Values estimated by a neural network (not simulated directly).

According to ML-r²SCAN, triclinic RuSnHf3O9 in P1, No. 1 (at T = 300 K) has a LTC along the c-axis of 4.4 W/(m·K).

At the ML-r2SCAN+rVV10 level, TlSbAs2S6 in P21 (at 300 K) shows a LTC along the c-axis of 0.54 W/(m·K).

According to ML-r²SCAN, monoclinic Mg3O2F2 in P2_1/c, No. 14 (at T = 300 K) has a LTC along the c-axis of 10.2 W/(m·K).

At the ML-r²SCAN level, monoclinic CdCa2SiSeS3 in Cm, No. 8 (at T = 300 K) shows a LTC along the c-axis of 1.37 W/(m·K).

At the ML-r2SCAN+rVV10 level, orthorhombic AgNaTe in Cmcm, No. 63 (at T = 300 K) shows a LTC along the c-axis of 0.72 W/(m·K).

According to ML-r2SCAN+U, triclinic W8NiZn15O32 in P1, No. 1 (at T = 300 K) has a LTC along the c-axis of 1.87 W/(m·K).

At the ML-r2SCAN+rVV10 level, trigonal Sr3SeS2 in P-3m1, No. 164 (at T = 300 K) shows a LTC along the c-axis of 7.8 W/(m·K).

At the ML-r2SCAN+U level, rhombohedral OMoF6 in R-3, No. 148 (at T = 300 K) shows a LTC along the c-axis of 1.52 W/(m·K).

At the ML-r2SCAN+U level, triclinic Mg3Li3Se2SO12F3 in P-1, No. 2 (at T = 300 K) shows a LTC along the c-axis of 2.52 W/(m·K).

According to ML-r²SCAN, SrSn3O4 in P-62c (at 300 K) has a LTC along the c-axis of 6.6 W/(m·K).

At the ML-r²SCAN level, ZnCr2SnO6 in R3 (at 300 K) shows a LTC along the c-axis of 12.6 W/(m·K).

According to ML-r2SCAN+rVV10, triclinic Mo3CrSe16Br4 in P-1, No. 2 (at T = 300 K) has a LTC along the c-axis of 0.94 W/(m·K).

According to ML-r²SCAN, rhombohedral ZnCdO2 in R3m, No. 160 (at T = 300 K) has a LTC along the c-axis of 10.0 W/(m·K).

At the ML-r2SCAN+rVV10 level, orthorhombic Ba3SeS2 in Immm, No. 71 (at T = 300 K) shows a LTC along the c-axis of 5.1 W/(m·K).

According to ML-r²SCAN, BiTaO4 in Pnna (at 300 K) has a LTC along the c-axis of 2.85 W/(m·K).

At the ML-r²SCAN level, orthorhombic CdTiAs2S7 in Cmcm, No. 63 (at T = 300 K) shows a LTC along the c-axis of 1.07 W/(m·K).